Estimated by a model fitted to DFT

formula & symmetry & case & method & remark & (0/-1) level relative to the valence band maximum [eV] \\
\hline
alpha-quartz SiO2 & P3221 & Be on Si's site next to F on O's site & surrogate HSE06 & shallow levels aren't counted & 1.52 \\